Machine-learning estimates, not calculations

Formula; Method; Remark; Work of separation per unit area [J/m^2]
cubic YZn(111)/rhombohedral RbLuO₂(0001); estimated r2SCAN+rVV10; this method failed a lab check: work of separation; 0.5
hexagonal Nb₃Se₄(101̄0)/1T-PtTe₂(0001); estimated r2SCAN+rVV10; -; 0.9